Estimates, from a fitted model

Columns: ML-estimated static dielectric constant; ML-estimated heat conductivity [W/m·K]; ML-estimated average atomic volume [Å³ per atom]
Bi2SF4: 46.3, 0.80, 16.4
Al0.22Ga0.78CuO2: 9.4, 4.71, 11.0
Yb0.12Sc0.88BO3: 12.0, 10.6, 10.4
LaNbSe4: 21.2, 0.95, 25
Si3N3.95P0.05: 8.0, 50.0, 10.6
GdMnSbO6: 15.0, 4.65, 12.3
Cs2Sr5P2Ir2O15: 10.3, 1.33, 15.3
Ca4YIn3O10: 16.1, 2.22, 13.8